Machine-learning estimates, not calculations

When Cr2AlC (10-10) on top of Tc (10-11) is calculated with ML-r2SCAN+rVV10, the work of separation is 3.5 J/m².
We ran ML-r2SCAN+rVV10 on BiTi8O7 (010) on top of Mo (100) and found that its work of separation is 3.8 J/m².